Surrogate-model predictions

| Compound | Symmetry | System | Theory | Result |
|---|---|---|---|---|
| monoclinic ZrO2 | - | titanium substituting for zirconium beside sulfur replacing an oxygen atom | ML-predicted HSE06 | binding energy for S_O(0) + Ti_Zr(-2) → S_O–Ti_Zr(-2) 0.62 eV |
| wurtzite GaN | P63mc | complex of a Cd_Ga substitution and Ga substituting for N | ML-HSE06 | binding energy (positive if they attract) (Cd_Ga(-1) + Ga_N(0) → Cd_Ga–Ga_N(-1)) 0.41 eV |